ML estimates for materials that may not exist (not simulated directly).

In2SrP2 (space group P63/mmc) by ML-HSE06 => static dielectric constant 15.4
BaNi2As4O14 (space group C2/c) by ML-r2SCAN+U => predicted bandgap 1.38 eV
TiCaO3 (space group C2221), Ca vacancy (V_Ca), in the growth that favours it most by ML-r2SCAN with HSE06 band edges (remark: further charges may be stable) => ΔH_f (E_F = E_VBM + E_g/2) 1.33 eV
SrPa15Ni3Se12S6 (space group P63/m) by ML-r2SCAN => predicted bandgap 0.00 eV
Mn2V3O8 (space group Pca21), N on O's site, in the growth that favours it most by ML-r2SCAN with HSE06 band edges (remark: further charges may be stable) => ΔH_f (E_F = E_VBM + E_g/2) 1.82 eV
Lu2O3 (space group C2/m), (100) surface by ML-r2SCAN => ionisation energy 5.97 eV
Pa2CaSr3N6 (space group P3) by ML-r2SCAN => m_e* 1.16 m_e
ZnNdSbO (space group P4/nmm) by ML-r2SCAN => static dielectric constant 24.3